Surrogate-model predictions

Q: What does ML-predicted r²SCAN+rVV10 give for Hf(0001) on MoSi2(001) (molybdenum disilicide structure) (remark: this method has passed no lab check, and failed one on pairs that react)?
A: The work of separation W_sep is 4.25 J m⁻².

Q: What does ML-predicted r²SCAN+rVV10 give for P63/mmc Ti2AlN(0001) on Pmmn Ag3Sn(100)?
A: The work of separation W_sep is 3.66 J m⁻².

Q: What does ML-predicted r²SCAN+rVV10 give for a cubic La(100)/cubic CoSi2(111) stack?
A: The work of separation W_sep is 3.24 J m⁻².

Q: What does ML-predicted r²SCAN+rVV10 give for Fm-3m La(100) on Fd-3m ZrMo2(110)?
A: The work of separation W_sep is 2.92 J m⁻².

Q: What does ML-predicted r²SCAN+rVV10 give for a rhombohedral B13C2(01-15)/hexagonal Tc(0001) stack?
A: The work of separation W_sep is 4.4 J m⁻².

Task: estimate the ML-predicted r²SCAN+rVV10 result for I4/mcm Ta2Si(101) on Im-3m Cr(110).
Answer: work of separation W_sep 4.08 J m⁻²

Task: estimate the ML-predicted r²SCAN+rVV10 result for a cubic MgAl2O4(100)/cubic Ba2MgWO6(100) stack.
Answer: work of separation W_sep 2.09 J m⁻²

Task: estimate the ML-predicted r²SCAN+rVV10 result for a cubic CeO2(110)/cubic Rb2O(110) stack.
Answer: work of separation W_sep 1.11 J m⁻²

Q: What does ML-predicted r²SCAN+rVV10 give for a tetragonal MnO2(100)/rhombohedral MnTiO3(0001) stack?
A: The work of separation W_sep is 0.94 J m⁻².

Task: estimate the ML-predicted r²SCAN+rVV10 result for I4/mmm In(101) on R-3m RbHoS2(10-14) (remark: this method failed a lab check: work of separation).
Answer: work of separation W_sep 0.58 J m⁻²

Task: estimate the ML-predicted r²SCAN+rVV10 result for a sulvanite-type Cu3VSe4(100)/rhombohedral NaInS2(10-14) stack.
Answer: work of separation W_sep 0.79 J m⁻²

Q: What does ML-predicted r²SCAN+rVV10 give for a MAX-phase V2GaC(0001)/cubic LaMg(100) stack?
A: The work of separation W_sep is 2.74 J m⁻².

Q: What does ML-predicted r²SCAN+rVV10 give for P63/mmc Ti2AlN(0001) on P6/mmm YB2(10-11)?
A: The work of separation W_sep is 3.45 J m⁻².

Task: estimate the ML-predicted r²SCAN+rVV10 result for a fcc Pt(110)/cubic ZnS(100) stack (remark: this method failed a lab check: work of separation).
Answer: work of separation W_sep 2.11 J m⁻²

Q: What does ML-predicted r²SCAN+rVV10 give for a pyrite-type PdAs2(100)/tetragonal FePt(001) stack?
A: The work of separation W_sep is 3.28 J m⁻².

Task: estimate the ML-predicted r²SCAN+rVV10 result for a tetragonal YSi2(101)/bcc Mo(110) stack.
Answer: work of separation W_sep 3.74 J m⁻²

Task: estimate the ML-predicted r²SCAN+rVV10 result for a rutile RuO2(100)/cubic TaN(100) stack.
Answer: work of separation W_sep 3.44 J m⁻²

Task: estimate the ML-predicted r²SCAN+rVV10 result for a cubic HfN(100)/cubic Si(111) stack (remark: this method failed a lab check: work of separation).
Answer: work of separation W_sep 2.47 J m⁻²

Task: estimate the ML-predicted r²SCAN+rVV10 result for a C15 YRh2(100)/M'-GdTaO4(001) stack (remark: this method failed a lab check: work of separation).
Answer: work of separation W_sep 2.01 J m⁻²

Task: estimate the ML-predicted r²SCAN+rVV10 result for R-3m Y2C(0001) on Fm-3m SrO(100) (remark: this method failed a lab check: work of separation).
Answer: work of separation W_sep 0.47 J m⁻²

Task: estimate the ML-predicted r²SCAN+rVV10 result for a trigonal Ti2O(01-11)/cubic TiN(100) stack.
Answer: work of separation W_sep 2.2 J m⁻²

Q: What does ML-predicted r²SCAN+rVV10 give for a tetragonal YSi2(103)/hexagonal NbB2(0001) stack?
A: The work of separation W_sep is 3.92 J m⁻².

Q: What does ML-predicted r²SCAN+rVV10 give for a Mo(110) coating on rhenium trioxide-structured ReO3(110) (remark: this method has passed no lab check, and failed one on pairs that react)?
A: The work of separation W_sep is 2.47 J m⁻².

Q: What does ML-predicted r²SCAN+rVV10 give for a hexagonal WC(10-10)/tetragonal Zr2Si(211) stack?
A: The work of separation W_sep is 4.71 J m⁻².

Q: What does ML-predicted r²SCAN+rVV10 give for an orthorhombic LiC(101)/trigonal Nd2O2Se(01-11) stack?
A: The work of separation W_sep is 0.95 J m⁻².

Q: What does ML-predicted r²SCAN+rVV10 give for P4/mmm BaNb4O6(001) on Fm-3m Tl2PtCl6(100) (remark: this method failed a lab check: work of separation)?
A: The work of separation W_sep is 0.71 J m⁻².

Task: estimate the ML-predicted r²SCAN+rVV10 result for a tetragonal TiAlN2(001) [rock salt (100)]/cubic LaS(100) stack.
Answer: work of separation W_sep 1.04 J m⁻²

Task: estimate the ML-predicted r²SCAN+rVV10 result for a hexagonal Mo2GaC(0001)/orthorhombic PdSi(101) stack.
Answer: work of separation W_sep 4.05 J m⁻²

Task: estimate the ML-predicted r²SCAN+rVV10 result for a rhombohedral Ni3Se2(10-11)/L21 Co2MnAl(110) stack.
Answer: work of separation W_sep 2.13 J m⁻²

Q: What does ML-predicted r²SCAN+rVV10 give for an α-MoGe2(001)/tetragonal ZrO2(001) stack (remark: this method failed a lab check: work of separation)?
A: The work of separation W_sep is 1.49 J m⁻².

Task: estimate the ML-predicted r²SCAN+rVV10 result for an α-W(110)/cubic HfW2(111) stack.
Answer: work of separation W_sep 6.45 J m⁻²

Q: What does ML-predicted r²SCAN+rVV10 give for Fm-3m LaH2(110) on I4/mmm Ba3In2O6(001) (remark: this method failed a lab check: work of separation)?
A: The work of separation W_sep is 1.03 J m⁻².